Estimated by a model fitted to DFT

| Crystal | Theory | Remark | Result |
|---|---|---|---|
| Pm-3m MgAu(110) on P-62m Pt2Ge(10-11) | ML-estimated r²SCAN+rVV10 | - | ideal work of separation (W_sep) 2.54 J m-2 |
| trigonal TiS2(0001)/cubic LaP(100) interface | ML-estimated r²SCAN+rVV10 | - | ideal work of separation (W_sep) 0.88 J m-2 |
| bcc Nb(110)/tetragonal Sr4As2O(101) interface | ML-estimated r²SCAN+rVV10 | this method failed a lab check: work of separation | ideal work of separation (W_sep) 1.57 J m-2 |
| CsCl-type TbZn(110)/rhombohedral InF3(0001) interface | ML-estimated r²SCAN+rVV10 | this method failed a lab check: work of separation | ideal work of separation (W_sep) 2.74 J m-2 |
| rhombohedral Sr2NBr(10-14)/tetragonal Th2N2Te(103) interface | ML-estimated r²SCAN+rVV10 | - | ideal work of separation (W_sep) 1.09 J m-2 |
| P63/mmc AuSn(10-10) on P63/mmc Lu(10-10) | ML-estimated r²SCAN+rVV10 | - | ideal work of separation (W_sep) 2.94 J m-2 |
| orthorhombic Ru4Si3(001)/monoclinic Y2MoO6(010) interface | ML-estimated r²SCAN+rVV10 | this method failed a lab check: work of separation | ideal work of separation (W_sep) 1.73 J m-2 |
| cubic V3Sb(110)/cubic BAs(110) interface | ML-estimated r²SCAN+rVV10 | this method failed a lab check: work of separation | ideal work of separation (W_sep) 4.47 J m-2 |
| cubic SrHg(100)/orthorhombic Ir2Si(010) interface | ML-estimated r²SCAN+rVV10 | - | ideal work of separation (W_sep) 2.64 J m-2 |
| orthorhombic Pd2B(110)/rhombohedral AlF3(10-14) interface | ML-estimated r²SCAN+rVV10 | this method failed a lab check: work of separation | ideal work of separation (W_sep) 0.5 J m-2 |
| P-6m2 ZrTe(10-11) on Pnma TiB(001) | ML-estimated r²SCAN+rVV10 | - | ideal work of separation (W_sep) 2.91 J m-2 |
| Pm-3m YPd3(110) on I41/amd Mg2NF(001) | ML-estimated r²SCAN+rVV10 | this method failed a lab check: work of separation | ideal work of separation (W_sep) 1.78 J m-2 |
| fcc Rh(110)/defect chalcopyrite ZnAl2Se4(100) interface | ML-estimated r²SCAN+rVV10 | this method failed a lab check: work of separation | ideal work of separation (W_sep) 1.96 J m-2 |
| cubic HfRu(100)/hexagonal Be(10-10) interface | ML-estimated r²SCAN+rVV10 | - | ideal work of separation (W_sep) 4.7 J m-2 |
| Pm-3m ZrIr3(100) on Fm-3m CaO(100) | ML-estimated r²SCAN+rVV10 | this method failed a lab check: work of separation | ideal work of separation (W_sep) 1.21 J m-2 |
| cubic SrHg(110)/monoclinic In6S7(100) interface | ML-estimated r²SCAN+rVV10 | this method failed a lab check: work of separation | ideal work of separation (W_sep) 1.65 J m-2 |
| MAX-phase Zr2InN(0001)/tetragonal Y2BiO2(101) interface | ML-estimated r²SCAN+rVV10 | - | ideal work of separation (W_sep) 2.41 J m-2 |
| tetragonal WSi2(110)/tetragonal FePt(001) interface | ML-estimated r²SCAN+rVV10 | - | ideal work of separation (W_sep) 4.64 J m-2 |
| perovskite Ti3AlC(100)/δ-ZnCl2(100) interface | ML-estimated r²SCAN+rVV10 | this method failed a lab check: work of separation | ideal work of separation (W_sep) 1.17 J m-2 |
| trigonal CaMg2Bi2(0001)/orthorhombic Sr2Ge(010) interface | ML-estimated r²SCAN+rVV10 | - | ideal work of separation (W_sep) 1.14 J m-2 |
| cubic LaRu2(111)/hexagonal La(0001) interface | ML-estimated r²SCAN+rVV10 | - | ideal work of separation (W_sep) 2.5 J m-2 |
| rhombohedral Y2C(0001)/chalcopyrite CaGeN2(101) interface | ML-estimated r²SCAN+rVV10 | this method failed a lab check: work of separation | ideal work of separation (W_sep) 2.11 J m-2 |
| hexagonal WC(11-20)/trigonal CaMg2As2(0001) interface | ML-estimated r²SCAN+rVV10 | this method failed a lab check: work of separation | ideal work of separation (W_sep) 1.84 J m-2 |
| Ba(110)/Nb2O5(100) (B-type pentoxide structure) | ML-estimated r²SCAN+rVV10 | this method failed a lab check: a work of adhesion's change between two substrates | separation work 1.7 J m-2 |